Machine-learning estimates for materials that may not exist (not first-principles results).

compound; symmetry; method; intraband plasma frequency [eV]
YAu₂Al₄; Pnma, No. 62; ML-DFT (r2SCAN); 3.7
LaMg₄Zn₂; P4₂/mnm, No. 136; ML-DFT (r2SCAN); 3.6
Sc3Ti5GaN6; C2/m; ML-DFT (r2SCAN); 2.8
RhPd₈Zn₂; C2/m, No. 12; ML-DFT (r2SCAN); 3.5
PdGaGe; Ima2, No. 46; ML-DFT (r2SCAN); 5.4
CuSc₂O₄; Fd-3m, No. 227; ML-DFT (r2SCAN); 1.2
ordered Ca₅In₁.₂₅Ga₃.₇₅Rh; I4/mmm, No. 139; ML-DFT (r2SCAN); 2.3
Sm2InGe2; P4/mbm; ML-r²SCAN+rVV10; 3.4
CaPd₈Ir₄; P4/nmm, No. 129; ML-DFT (r2SCAN); 4.1
SrAl₂Si₂; I4/mmm, No. 139; ML-DFT (r2SCAN); 3.7
La3Zn14Co10Si5Au7; Pmmm; ML-DFT (r2SCAN); 2.5
W₁₂SiB₃₅; P1, No. 1; ML-DFT (r2SCAN); 2.7